Approximate values from a learned model for known or invented materials:

[ML-DFT (r2SCAN)] ordered BeGeAs1.5P0.5 in C2: highest phonon frequency = 582 cm-1
[ML-DFT (r2SCAN)] Na2MgGeO4 in P4/nbm: highest phonon frequency = 871 cm-1
[ML-DFT (r2SCAN)] I5Tl3O13 in Ccce: highest phonon frequency = 797 cm-1
[ML-DFT (r2SCAN)] CuAlCr4S8 in F-43m: highest phonon frequency = 449 cm-1